| formula | theory | remark | electron barrier [eV] |
|---|---|---|---|
| VB2 on Ge(001) | ML-r2SCAN with HSE06 band edges | this method failed a lab check | 0.60 |
| AlGaN2(10-10) with a V3Si overlayer | ML-r2SCAN with HSE06 band edges | this method failed a lab check | 1.61 |
| diamond(111) with a Ni3B overlayer | ML-r2SCAN with HSE06 band edges | this method failed a lab check | 4.35 |
| Si(111) with an AuCu overlayer | ML-r2SCAN with HSE06 band edges | this method failed a lab check | 0.70 |
| Rh2Si on GaN(0001) | ML-r2SCAN with HSE06 band edges | this method failed a lab check | 1.22 |
| N-terminated diamond(100) with a VCoSi overlayer | ML-r2SCAN with HSE06 band edges | this method failed a lab check | 3.33 |
| SiGe(110) with a Hf2Au overlayer | ML-r2SCAN with HSE06 band edges | this method failed a lab check | 0.53 |
| AlGaN2(000-1) with a Mg overlayer | ML-r2SCAN with HSE06 band edges | this method failed a lab check | 1.71 |
| diamond(100) with an Er5Ga3 overlayer | ML-r2SCAN with HSE06 band edges | this method failed a lab check; 4f levels left out | 4.25 |
| c-BN(110) with a Ru overlayer | ML-r2SCAN with HSE06 band edges | this method failed a lab check | 3.19 |
| InGaP2(001) with a CaAu5 overlayer | ML-r2SCAN with HSE06 band edges | this method failed a lab check | 0.72 |
| CdTe(110) with a TiRe overlayer | ML-r2SCAN with HSE06 band edges | this method failed a lab check | -0.03 |
| Si(110) with a MoNi3 overlayer, with Y segregated at the interface | ML-r2SCAN with HSE06 band edges | this method failed a lab check | 0.39 |
| SiGe(100) with a HfRh3 overlayer | ML-r2SCAN with HSE06 band edges | this method failed a lab check | 0.72 |
| SiGe(110) with a Ta2Ni overlayer | ML-r2SCAN with HSE06 band edges | this method failed a lab check | 0.65 |
| Ga2AsP(001) with a TiTe overlayer | ML-r2SCAN with HSE06 band edges | this method failed a lab check | 1.00 |
| GaAs(110) with a Rh2Sb overlayer | ML-r2SCAN with HSE06 band edges | this method failed a lab check | 0.68 |
| GaAs(100) with a Hf2Cu overlayer | ML-r2SCAN with HSE06 band edges | this method failed a lab check | 0.44 |
| 6H-SiC(000-1) with a Mg2Au overlayer | ML-r2SCAN with HSE06 band edges | this method failed a lab check | 1.24 |
| 3C-SiC(110) with an IrSi overlayer | ML-r2SCAN with HSE06 band edges | this method failed a lab check | 0.72 |
| ScPt on β-Ga2O3(010) | ML-r2SCAN with HSE06 band edges | this method failed a lab check | 0.10 |
| Ge(110) with a V2AlC overlayer | ML-r2SCAN with HSE06 band edges | this method failed a lab check | 0.44 |
| diamond(100) with a PtGe2 overlayer | ML-r2SCAN with HSE06 band edges | this method failed a lab check | 4.65 |
| β-Ga2O3(-201) with a Nb3Sn overlayer | ML-r2SCAN with HSE06 band edges | this method failed a lab check | -0.01 |
| InGaAs2(001) with a CoGa3 overlayer | ML-r2SCAN with HSE06 band edges | this method failed a lab check | -0.06 |
| MgIr2 on Si(001) | ML-r2SCAN with HSE06 band edges | this method failed a lab check | 0.58 |
| VIr on AlGaN2(000-1) | ML-r2SCAN with HSE06 band edges | this method failed a lab check | 1.55 |
| Zr6FeAl2 on Si(001), with segregated In | ML-r2SCAN with HSE06 band edges | this method failed a lab check | 0.29 |
| 6H-SiC(000-1) with a Pt3Si overlayer | ML-r2SCAN with HSE06 band edges | this method failed a lab check | 0.87 |
| Ta2Se on Si(111) | ML-r2SCAN with HSE06 band edges | this method failed a lab check | 0.40 |
| Ge(100) with an Er2Pt overlayer | ML-r2SCAN with HSE06 band edges | this method failed a lab check; 4f levels left out | 0.23 |
| InGaAs2(110) with a HfSi2 overlayer | ML-r2SCAN with HSE06 band edges | this method failed a lab check | -0.09 |